Estimates, from a fitted model

compound | ML-estimated volume per atom [Å³]
LiGa<sub>0.8</sub>Al<sub>0.2</sub>: 14.95
RbH<sub>5</sub>C<sub>5</sub>N<sub>6</sub>O: 11.93
Cd2 F32 Fe7 Na7: 13.31
La3TlSiS7: 24.1
NaNi4Cl11: 21.4
Zn<sub>0.2</sub>Mg<sub>0.8</sub>WO<sub>4</sub>: 11.00
Ge2 Ir3 La1: 17.51
CaCdBi4PtRh2: 23.6
Cs6Sb3In: 44.7
H<sub>4</sub>HgC<sub>6</sub>S<sub>2</sub>: 13.21
In2Cu2S5: 20.7
orthorhombic Cu1 Gd1 Se3 Zn1 [#62]: 22.2
Cr2 Mg1 Te4: 26.8
Gd1 K1 S4 Si1: 24.7
Rb2As2In2HBr10: 32.9
ONI0.92Cl0.08: 24.0
O12 Sb2 Ta3: 11.91
V<sub>2</sub>H<sub>5</sub>C<sub>3</sub>Ni<sub>2</sub>O<sub>2</sub>F<sub>5</sub>: 10.75
Cu2 Hg2 O1 P3 Pd3 Rb1: 17.98
Al2 Os2 Tb1: 17.36
Cs2RbNiF6 [Fm-3m]: 19.12
Ba1 F2 Fe2 O8 V2: 13.56
H6 N1 Na1 O3 S1 Ta6: 10.94
Br15 Cu2 Tb10: 29.3